Cu2MgSiSe4 (Pmn21)
functional: ML-r²SCAN
strongest infrared line: 393 cm-1

CaCoSn(VO4)3 (Pbca)
functional: ML-r²SCAN+U and HSE06
strongest infrared line: 774 cm-1

orthorhombic SiTaO₄ (Cmmm, #65)
functional: ML-PBEsol+U
strongest infrared line: 449 cm-1

AgAlCr4Se8 (F-43m)
functional: ML-r²SCAN and HSE06
strongest infrared line: 291 cm-1